Surrogate-model predictions

Calculations on the sulfur–nickel complex (S_{O}–Ni_{Hf}) in baddeleyite-type HfO2 with ML-predicted HSE06 yield an association energy ((Ni_{Hf}-S_{O}) (q = +4) from Ni_{Hf} (q = 0) + S_{O} (q = +4), isolated defects minus complex) of 3.84 eV.

With estimated HSE06, we obtain for the nitrogen–copper complex (N_{O}–Cu_{Ga}) in β-Ga2O3 (space group C2/m, monoclinic) an association energy (neutral defects, isolated defects minus complex) of 0.99 eV.

With ML-estimated HSE06, we obtain for the gallium–arsenic complex (Ga_{Cu}–As_{Cu}) in cuprite Cu2O an association energy (Fermi energy at the conduction band edge, isolated defects minus complex) of 0.22 eV.

Calculations on Si on Ge's site next to interstitial Co in diamond-cubic Ge (space group Fd-3m) with surrogate HSE06 yield an association energy (Fermi energy at mid-gap, isolated defects minus complex) of 0.04 eV.

With ML-estimated HSE06, we obtain for Be on Zr's site next to Ti on Zr's site in monoclinic ZrO2 (space group P21/c) an association energy ((Be_{Zr}-Ti_{Zr}) (q = +2) from Be_{Zr} (q = +1) + Ti_{Zr} (q = +1), isolated defects minus complex) of 0.35 eV.

With ML-HSE06, we obtain for the beryllium–tin complex (Be_{i}–Sn_{In}) in monoclinic InGaZnO4 (space group P2/m, monoclinic) (an ordered alloy) an association energy (neutral defects, isolated defects minus complex) of -0.66 eV.

Calculations on the zirconium–phosphorus complex (Zr_{B}–P_{B}) in cubic BN with estimated HSE06 yield an association energy ((P_{B}-Zr_{B}) (q = +2) from P_{B} (q = +1) + Zr_{B} (q = +1), isolated defects minus complex) of 0.18 eV.

With ML-predicted HSE06, we obtain for the potassium–iron complex (K_{i}–Fe_{Ga}) in GaN an association energy ((Fe_{Ga}-K_{i}) (q = 0) from Fe_{Ga} (q = -1) + K_{i} (q = +1), isolated defects minus complex) of 0.8 eV.